Rough figures, taken from calculations and perturbed at random

approximate HSE06 run on ordered Hf0.5Zr0.5O2 (space group Pc, No. 7), complex of W on the Hf site and Al on the Hf site (WHf–AlHf), an ordered alloy finished: transition level above valence band (0/-1) = 3.67 eV